Machine-learning estimates, not calculations

[ML-estimated hybrid DFT (HSE06)] hafnium oxide (Pca2_1, no. 29), vacancy-nitrogen pair (V_O–N_i) (remark: shallow levels aren't counted): (+1/0) defect level below the bottom of the conduction band = 1.87 eV